These calculated values have been blurred a little, so none is exact

We ran approximate HSE06 on diffusing He interstitials with charge 0 in HfO2 (monoclinic) and found that its diffusion barrier (within the (1 0 0) plane) is 1.46 eV.